# Neural-network predictions for known or invented materials

Calculations on LaPtGe (10-10) in P-6m2, hexagonal with ML-r²SCAN yield a surface energy of 1.46 J/m2. Calculations on Cs4RbK3Cl8 in R-3m, rhombohedral with ML-r2SCAN+rVV10 yield a hole mass of 4.2 m_e. With ML-r2SCAN+rVV10, we obtain for Sr2SeCl2 in P-3m1, trigonal a mean lattice thermal conductivity with one isotope of each element at 300 K by the Boltzmann equation in r2SCAN of 3.22 W/(m K). With ML-r²SCAN, we obtain for Sc2Ti2SnSi2O13 in P312 (temperature: 300) a mean lattice thermal conductivity with one isotope of each element at 300 K by the Boltzmann equation in r2SCAN of 6.9 W/(m K).